Calculated results with some random noise added

Calculations on diffusion of interstitial Li in GeO2 (P3121, #152) (α-quartz, q=+1) with approximate DFT (r2SCAN) yield a migration barrier (along [0 0 1]) of 0.03 eV. With approximate DFT (r2SCAN), we obtain for diffusion of interstitial H in TiN (titanium nitride) a migration barrier (in all three dimensions) of 0.46 eV. Calculations on diffusion of interstitial Mn in ZnS (zinc sulfide) (F-43m, #216) (zinc-blende, q=+2, unpaired electrons: 5) with approximate hybrid DFT (HSE06) yield a migration barrier (in all three dimensions) of 0.96 eV. With approximate DFT (r2SCAN), we obtain for diffusion of interstitial Hf in ZnTe (zinc telluride) (q=+1, unpaired electrons: 3) (remark: The search reached its limit of time before it had tried every likely hop, so a lower path is likelier than usual; If the spin changes on the way, to 1 unpaired electrons, the barrier in r2SCAN could be as low as 0.99 eV) a migration barrier (in all three dimensions) of 1.39 eV.